Predictions of a model fitted to DFT for known or invented materials (not simulated directly):

Compound & Symmetry & Functional & Result \\
\hline
La$_2$ZrGe$_3$ (lanthanum zirconium germanide) & Pnma & ML-r2SCAN meta-GGA & magnetization M 0.000 Bohr magnetons per atom \\
Na$_2$Mo$_2$O$_7$ (sodium molybdenum oxide) & C2/m & ML-r2SCAN meta-GGA & conduction-band polaron mass 14.0 m₀ \\